Estimates, from a fitted model

ML-estimated modulus of elasticity [GPa]:
Ti₃C₂N | 493
LaO₂Rh₃ | 166
Fe₁.₇₉Ni₁.₂₁Al | 163
Ta₀.₄V₀.₆C | 492
Ti₂.₈Zr₀.₂Al₁.₁C₁.₈ | 284
Ta₂.₀₆Mn₀.₉₄ | 236
Ga₂MoSe₅ | 55
Ge₂P₂S | 62